Estimated by a model fitted to DFT

rutile GeO2 (P42/mnm), As on O's site next to Sc on Ge's site
functional: ML-HSE06
binding energy (positive if they attract) (between neutral defects): 1.65 eV

wurtzite ZnO, carbon–vacancy defect pair (C_O–V_O)
functional: surrogate HSE06
binding energy (positive if they attract) (C_O(+2) + v_O(+2) → C_O–v_O(+4)): -1.16 eV

wurtzite BeO, boron–chlorine defect pair (B_Be–Cl_i)
functional: estimated HSE06
binding energy (positive if they attract) (B_Be(-3) + Cl_i(-1) → B_Be–Cl_i(-4)): 1.06 eV

wurtzite GaN (No. 186), carbon–chlorine defect pair (C_N–Cl_i)
functional: surrogate HSE06
binding energy (positive if they attract) (between neutral defects): 3 eV

C (Fd-3m), B on C's site next to a vacancy of C
functional: estimated HSE06
binding energy (positive if they attract) (Fermi level at mid-gap): 1.92 eV

zinc-blende AlAs, fluorine–hydrogen defect pair (F_As–H_i)
functional: surrogate HSE06
binding energy (positive if they attract) (F_As(0) + H_i(-1) → F_As–H_i(-1)): 1.18 eV

4H-SiC, molybdenum–copper defect pair (Mo_C–Cu_i)
functional: surrogate HSE06
binding energy (positive if they attract) (between neutral defects): 1.16 eV

c-Si, beryllium–carbon defect pair (Be_Si–C_Si)
functional: surrogate HSE06
binding energy (positive if they attract) (Be_Si(-2) + C_Si(0) → Be_Si–C_Si(-2)): 0.15 eV

beta-Ga2O3, tin–tellurium defect pair (Sn_Ga–Te_O)
functional: ML-HSE06
binding energy (positive if they attract) (Sn_Ga(+1) + Te_O(+4) → Sn_Ga–Te_O(+5)): -1.63 eV

β-Si3N4, titanium–carbon defect pair (Ti_Si–C_i)
functional: estimated HSE06
binding energy (positive if they attract) (Ti_Si(0) + C_i(+1) → Ti_Si–C_i(+1)): 0.54 eV

bixbyite In2O3, calcium–oxygen defect pair (Ca_In–O_i)
functional: ML-predicted HSE06
binding energy (positive if they attract) (Ca_In(0) + O_i(+2) → Ca_In–O_i(+2)): 1.25 eV

monoclinic HfO2, beryllium–vacancy defect pair (Be_Hf–V_Hf)
functional: ML-HSE06
binding energy (positive if they attract) (Be_Hf(-1) + v_Hf(0) → Be_Hf–v_Hf(-1)): 1.45 eV

hexagonal La2O3, fluorine–molybdenum defect pair (F_O–Mo_La)
functional: estimated HSE06
binding energy (positive if they attract) (F_O(+1) + Mo_La(+3) → F_O–Mo_La(+4)): -0.09 eV

cubic Y2O3 (Ia-3), Zn on Y's site next to interstitial Co
functional: ML-HSE06
binding energy (positive if they attract) (Fermi level at mid-gap): 1 eV

quartz (SiO2) (No. 154), carbon–lithium defect pair (C_i–Li_i)
functional: ML-estimated HSE06
binding energy (positive if they attract) (C_i(-1) + Li_i(+1) → C_i–Li_i(0)): 2.12 eV

alpha-Al2O3, arsenic–titanium defect pair (As_Al–Ti_Al)
functional: estimated HSE06
binding energy (positive if they attract) (As_Al(0) + Ti_Al(0) → As_Al–Ti_Al(0)): 0.3 eV